CoSi2(110)/single-layer Sb2Te3 by ML-r2SCAN+rVV10 -> energy per unit area to separate the interface into unrelaxed slabs 1.19 J m⁻²
monolayer MoSi2N4 on Pb(100) by ML-r2SCAN+rVV10 -> energy per unit area to separate the interface into unrelaxed slabs 0.28 J m⁻²
In(101)/single-layer MoTe2 by ML-r2SCAN+rVV10 -> energy per unit area to separate the interface into unrelaxed slabs 0.45 J m⁻²
Mo(110)/single-layer GeS by ML-r2SCAN+rVV10 -> energy per unit area to separate the interface into unrelaxed slabs 4.21 J m⁻²
VS2/single-layer BiOI by ML-r2SCAN+rVV10 -> energy per unit area to separate the interface into unrelaxed slabs 0.26 J m⁻²
Ru(11-20)/single-layer arsenene by ML-r2SCAN+rVV10 -> energy per unit area to separate the interface into unrelaxed slabs 4.71 J m⁻²
Ti(10-11)/single-layer HfSe2 by ML-r2SCAN+rVV10 -> energy per unit area to separate the interface into unrelaxed slabs 2.43 J m⁻²
TaN(100)/single-layer HfSe2 by ML-r2SCAN+rVV10 -> energy per unit area to separate the interface into unrelaxed slabs 1.52 J m⁻²
monolayer BiOCl on TaC(100) by ML-r2SCAN+rVV10 -> energy per unit area to separate the interface into unrelaxed slabs 0.48 J m⁻²
Ta(110)/single-layer BiOI by ML-r2SCAN+rVV10 -> energy per unit area to separate the interface into unrelaxed slabs 0.82 J m⁻²
VS2/single-layer GaTe by ML-r2SCAN+rVV10 -> energy per unit area to separate the interface into unrelaxed slabs 0.27 J m⁻²
ZrC(100)/single-layer SnSe2 by ML-r2SCAN+rVV10 -> energy per unit area to separate the interface into unrelaxed slabs 0.89 J m⁻²
CoSi2(111)/single-layer HfSe2 by ML-r2SCAN+rVV10 -> energy per unit area to separate the interface into unrelaxed slabs 0.53 J m⁻²
Ti(11-20)/single-layer α-In2Se3 (tetrahedral In down) by ML-r2SCAN+rVV10 -> energy per unit area to separate the interface into unrelaxed slabs 6.37 J m⁻²
ZrTe2/single-layer GaS by ML-r2SCAN+rVV10 -> energy per unit area to separate the interface into unrelaxed slabs 0.23 J m⁻²
TiC(100)/single-layer h-BN by ML-r2SCAN+rVV10 -> energy per unit area to separate the interface into unrelaxed slabs 0.40 J m⁻²
Ni(111)/single-layer ZrS3 by ML-r2SCAN+rVV10 -> energy per unit area to separate the interface into unrelaxed slabs 2.45 J m⁻²
Co(10-10)/single-layer SnS2 by ML-r2SCAN+rVV10 -> energy per unit area to separate the interface into unrelaxed slabs 5.77 J m⁻²
RhTe2/single-layer SnS by ML-r2SCAN+rVV10 -> energy per unit area to separate the interface into unrelaxed slabs 0.40 J m⁻²
Ti3C2Cl2/single-layer WSe2 by ML-r2SCAN+rVV10 -> energy per unit area to separate the interface into unrelaxed slabs 0.28 J m⁻²
monolayer ZrS2 on TiC(100) by ML-r2SCAN+rVV10 -> energy per unit area to separate the interface into unrelaxed slabs 0.63 J m⁻²
Ti(10-10)/single-layer HfS2 by ML-r2SCAN+rVV10 -> energy per unit area to separate the interface into unrelaxed slabs 3.45 J m⁻²
Pt3Sn(111)/single-layer MoS2 by ML-r2SCAN+rVV10 -> energy per unit area to separate the interface into unrelaxed slabs 0.94 J m⁻²
Zn(10-10)/single-layer MoS2 by ML-r2SCAN+rVV10 -> energy per unit area to separate the interface into unrelaxed slabs 0.43 J m⁻²